Estimated by a model fitted to DFT

Calculations on P6₃/mmc Cr₂AlC(0001) on Pnma YCuS₂(100) with surrogate r2SCAN+rVV10 (remark: this method failed a lab check: work of separation) yield a work of interfacial separation of 2.2 J/m^2. Calculations on Pnma YCuS2(100) on Fm-3m SnTe(100) with surrogate r2SCAN+rVV10 yield a work of interfacial separation of 0.4 J/m^2. With surrogate r2SCAN+rVV10, we obtain for P6₂22 TaGe₂(101̄1) on Cmcm LaRh(001) a work of interfacial separation of 2.7 J/m^2. With surrogate r2SCAN+rVV10, we obtain for P6₃/mmc Be(0001) on R3̄m Bi₃Se₄(0001) a work of interfacial separation of 0.3 J/m^2. With surrogate r2SCAN+rVV10, we obtain for P1̄ CaGe₂O₅(100) on I4̄2m Zr₃GeO₈(001) a work of interfacial separation of 1.2 J/m^2. With surrogate r2SCAN+rVV10, we obtain for I4₁md NbP(001) on I4/mmm OsAl₂(001) (remark: this method failed a lab check: work of separation) a work of interfacial separation of 3.6 J/m^2. Calculations on Pm3̄m Sc₃InN(100) on P6₃mc BeO(101̄0) with surrogate r2SCAN+rVV10 (remark: this method failed a lab check: work of separation) yield a work of interfacial separation of 1.5 J/m^2. Calculations on P4/mmm TaRu(110) on I4₁/amd Mo₂N(001) with surrogate r2SCAN+rVV10 yield a work of interfacial separation of 4.5 J/m^2. With surrogate r2SCAN+rVV10, we obtain for Fd-3m Si(110) on R-3m NaYS2(10-14) a work of interfacial separation of 0.8 J/m^2. Calculations on P4/nmm ZrSiS(001) on P6₃mc InN(0001)B with surrogate r2SCAN+rVV10 (remark: this method failed a lab check: work of separation) yield a work of interfacial separation of 1 J/m^2. With surrogate r2SCAN+rVV10, we obtain for R3̄m Ti₈C₅(0001) on P6₃/mmc Tm(0001) a work of interfacial separation of 3.7 J/m^2. With surrogate r2SCAN+rVV10, we obtain for P6̄2m TaN(112̄0) on Pnma Fe₃C(110) a work of interfacial separation of 2.9 J/m^2.